Estimated by a model fitted to DFT

Task: estimate the estimated r2SCAN+rVV10 result for F-43m AgI(110) on I-42d ZnSnP2(110).
Answer: work per unit area to separate the interface into two free surfaces 0.56 J/m2

Task: estimate the estimated r2SCAN+rVV10 result for a Bi2Te3(0001) [R-3m]/BiOF(001) [P4/nmm] junction.
Answer: work per unit area to separate the interface into two free surfaces 0.28 J/m2

Task: estimate the estimated r2SCAN+rVV10 result for a Zr(0001) [P6_3/mmc]/GeTe(110) [Fm-3m] junction (remark: this method failed a lab check: work of separation).
Answer: work per unit area to separate the interface into two free surfaces 2.4 J/m2

Task: estimate the estimated r2SCAN+rVV10 result for I4/mcm CoSn2(100) on Cmcm SrSn(010).
Answer: work per unit area to separate the interface into two free surfaces 1.07 J/m2

Q: What does estimated r2SCAN+rVV10 give for a Mo2B(001) [I4/mcm]/NaBr(100) [Fm-3m] junction (remark: this method failed a lab check: work of separation)?
A: The work per unit area to separate the interface into two free surfaces is 0.58 J/m2.

Task: estimate the estimated r2SCAN+rVV10 result for a film of Zr(0001) on ZnTiO3(0001) (remark: this method failed a lab check: a work of adhesion's change between two substrates).
Answer: reversible work per unit area to separate the interface into two free surfaces 2.45 J/m2

Task: estimate the estimated r2SCAN+rVV10 result for a film of Fe(110) on baddeleyite-structured HfO2(111) (remark: this method failed a lab check: a work of adhesion's change between two substrates).
Answer: reversible work per unit area to separate the interface into two free surfaces 1.55 J/m2

Q: What does estimated r2SCAN+rVV10 give for a Sc5Si3(0001) [P6_3/mcm]/Ir(111) [Fm-3m] junction?
A: The work per unit area to separate the interface into two free surfaces is 4.62 J/m2.

Task: estimate the estimated r2SCAN+rVV10 result for a Cu2ZnSnSe4(001) [I-4]/NdB3O6(10-1) [C2/c] junction.
Answer: work per unit area to separate the interface into two free surfaces 0.52 J/m2

Task: estimate the estimated r2SCAN+rVV10 result for a ScAl3(111) [Pm-3m]/Zn(0001) [P6_3/mmc] junction.
Answer: work per unit area to separate the interface into two free surfaces 1.64 J/m2

Task: estimate the estimated r2SCAN+rVV10 result for a CoAsS(120) [Pca2_1]/ZnSiO3(110) [C2/c] junction.
Answer: work per unit area to separate the interface into two free surfaces 0.62 J/m2

Task: estimate the estimated r2SCAN+rVV10 result for P63/mmc TaS2(0001) on P-4m2 AlGaAs2(001) [zincblende (100)] (remark: this method failed a lab check: work of separation).
Answer: work per unit area to separate the interface into two free surfaces 0.48 J/m2